Estimates for ideal, clean interfaces

Within ML-r2SCAN+rVV10, cubic TmAu(110) on hexagonal Zr(0001) is found to have an interface separation energy of 2.88 J/m2.
tetragonal NbP(101) on cubic Li2S(111) was studied in ML-r2SCAN+rVV10 (remark: this method failed a lab check: work of separation), where its interface separation energy equals 0.49 J/m2.
pyrite-type CuS2(100) on cubic Nb3Sn(100) was studied in ML-r2SCAN+rVV10, where its interface separation energy equals 3.78 J/m2.
cubic La(111) on monoclinic AlNbO4(20-1) was studied in ML-r2SCAN+rVV10 (remark: this method failed a lab check: work of separation), where its interface separation energy equals 2.27 J/m2.
Within ML-r2SCAN+rVV10, trigonal NiTe2(0001) on fcc Co(111) is found to have an interface separation energy of 2.07 J/m2.
Within ML-r2SCAN+rVV10, C15 HfMo2(100) on hexagonal WS2(0001) (remark: this method failed a lab check: work of separation) is found to have an interface separation energy of 1.45 J/m2.
tetragonal TiGa3(112) on cubic Rb2S(110) was studied in ML-r2SCAN+rVV10 (remark: this method failed a lab check: work of separation), where its interface separation energy equals 0.78 J/m2.
Within ML-r2SCAN+rVV10, tetragonal Ta2B(001) on tetragonal Cu2ZnSiTe4(001) (remark: this method failed a lab check: work of separation) is found to have an interface separation energy of 2.99 J/m2.
cubic TiIr3(100) on hexagonal TaB2(10-11) was studied in ML-r2SCAN+rVV10, where its interface separation energy equals 4.58 J/m2.
Within ML-r2SCAN+rVV10, I-42m V3S(110) on Fm-3m NaI(100) (remark: this method failed a lab check: work of separation) is found to have an interface separation energy of 0.52 J/m2.
tetragonal TiAlN2(001) [rock salt (100)] on cubic Li2Se(111) was studied in ML-r2SCAN+rVV10 (remark: this method failed a lab check: work of separation), where its interface separation energy equals 0.7 J/m2.
Within ML-r2SCAN+rVV10, cubic PdCu3(100) on hexagonal CdSe(11-20) (remark: this method failed a lab check: work of separation) is found to have an interface separation energy of 1.6 J/m2.